Properties predicted by machine learning (not simulated directly).

InLiO6Si2 clinopyroxene, 300 K; ML-r²SCAN+rVV10; phonon thermal conductivity of the isotopically pure crystal 7.6 W m⁻¹ K⁻¹
B6GaO18ScSr6 in R-3; ML-r²SCAN; isotope-pure κ_ph at room temperature, averaged over directions (BTE, r2SCAN) 2.78 W m⁻¹ K⁻¹
K2SeO4 in Fddd, at 300 K; ML-r²SCAN; phonon thermal conductivity of the isotopically pure crystal 1.07 W m⁻¹ K⁻¹
Li5SbTe in Ima2, 300 K; ML-r²SCAN+rVV10; phonon thermal conductivity of the isotopically pure crystal 1.93 W m⁻¹ K⁻¹
Hg2S7SeSi2Zn2 in I-4; ML-r²SCAN; isotope-pure κ_ph at room temperature, averaged over directions (BTE, r2SCAN) 1.47 W m⁻¹ K⁻¹
C9H14N4O3 in Pc, at 300 K; ML-r²SCAN; phonon thermal conductivity of the isotopically pure crystal 1.37 W m⁻¹ K⁻¹
AlSbTeZn in Pmn21, temperature: 300; ML-r²SCAN+rVV10; isotope-pure κ_ph at room temperature, averaged over directions (BTE, r2SCAN) 15.9 W m⁻¹ K⁻¹
stannite-type Cu2FeSe4Sn; ML-r²SCAN+rVV10; isotope-pure κ_ph at room temperature, averaged over directions (BTE, r2SCAN) 6.6 W m⁻¹ K⁻¹
NY in Fm-3m, 300 K; ML-r²SCAN; phonon thermal conductivity of the isotopically pure crystal 21.3 W m⁻¹ K⁻¹
Br2Ni5O12S4 in P-1, 300 K; ML-r²SCAN+U; phonon thermal conductivity of the isotopically pure crystal 1.97 W m⁻¹ K⁻¹
CoRb2Se2 in Ibam, 300 K; ML-r²SCAN+rVV10; phonon thermal conductivity of the isotopically pure crystal 1.13 W m⁻¹ K⁻¹
Li11NaP4 in P3m1, temperature: 300; ML-r²SCAN+rVV10; isotope-pure κ_ph at room temperature, averaged over directions (BTE, r2SCAN) 2.11 W m⁻¹ K⁻¹
BaGa2GeTe5 in P21; ML-r²SCAN+rVV10; isotope-pure κ_ph at room temperature, averaged over directions (BTE, r2SCAN) 0.67 W m⁻¹ K⁻¹
SSc2Se2 in Immm; ML-r²SCAN+rVV10; isotope-pure κ_ph at room temperature, averaged over directions (BTE, r2SCAN) 9.2 W m⁻¹ K⁻¹
Ge6S12SeSi2 in P1; ML-r²SCAN+rVV10; isotope-pure κ_ph at room temperature, averaged over directions (BTE, r2SCAN) 1.51 W m⁻¹ K⁻¹
KS6VW2 in P63/mcm, temperature: 300; ML-r²SCAN+rVV10; isotope-pure κ_ph at room temperature, averaged over directions (BTE, r2SCAN) 9.2 W m⁻¹ K⁻¹